CoMg3Pt2 (P4/mmm, tetragonal); ML-r2SCAN meta-GGA; stiffness matrix element C13: 91 GPa
Al4Cu7Ge (P-1, triclinic); ML-r2SCAN meta-GGA; stiffness matrix element C13: 83 GPa